Surrogate-model predictions

Pnnm RuSb₂(110) deposited on Fm3̄m SrSe(100) / surrogate r2SCAN+rVV10 / work of separation: 0.38 J/m²